Estimates for ideal, clean interfaces

## I4_1/amd Mo2N(101) on Pm-3m Ti3AlN(110)
ML-r2SCAN+rVV10 results
W_sep: 5.05 J/m2

## Fm-3m NiSi2(110) on Pm-3m NdCd(111)
ML-r2SCAN+rVV10 results
W_sep: 2.42 J/m2

## LaOCl(001)–Cu(111) interface
ML-r2SCAN+rVV10 results
remark: this method failed a lab check: a work of adhesion's change between two substrates
W_sep: 0.5 J/m2

## P-3m1 Ni2In3(10-10) on Pnma Fe3C(010)
ML-r2SCAN+rVV10 results
W_sep: 3.91 J/m2

## R-3m AgScO2(0001) on Fm-3m Cs2SnCl6(111)
ML-r2SCAN+rVV10 results
W_sep: 0.74 J/m2

## Pm-3m Ba3SnO(110) on P6_3/mmc Mg(10-10)
ML-r2SCAN+rVV10 results
W_sep: 0.84 J/m2

## P6_3/mmc Ti(0001) on Fd-3m MgCu2(111)
ML-r2SCAN+rVV10 results
W_sep: 4.19 J/m2

## Im-3m V(100) on Ia-3 Y2O3(110)
ML-r2SCAN+rVV10 results
remark: this method failed a lab check: work of separation
W_sep: 1.9 J/m2

## I4/mcm Zr2Ni(110) on Fd-3m LuRh2(111)
ML-r2SCAN+rVV10 results
W_sep: 5.28 J/m2

## KBr(001)–Y(0001) interface
ML-r2SCAN+rVV10 results
remark: this method failed a lab check: a work of adhesion's change between two substrates
W_sep: 0.44 J/m2

## P-3m1 HfS2(0001) on I4/mmm Ca4As2O(001)
ML-r2SCAN+rVV10 results
W_sep: 0.57 J/m2

## Fm-3m Rh2P(111) on Pnma ZrPtGe(001)
ML-r2SCAN+rVV10 results
W_sep: 3.71 J/m2

## Hf-terminated SrHfO3(010)–CoAl(110) interface
ML-r2SCAN+rVV10 results
remark: this method failed a lab check: a work of adhesion's change between two substrates
W_sep: 1.3 J/m2

## Cmcm CrB(010) on I4/mcm Zr2Ni(101)
ML-r2SCAN+rVV10 results
W_sep: 4.06 J/m2

## P4_132 Nb3Al2C(100) on I4_1/amd WB(001)
ML-r2SCAN+rVV10 results
W_sep: 4.14 J/m2

## TaN-terminated ε-TaN-structured TaN(11−21)–CuPd(110) interface
ML-r2SCAN+rVV10 results
remark: this method has passed no lab check, and failed one on pairs that react
W_sep: 3.1 J/m2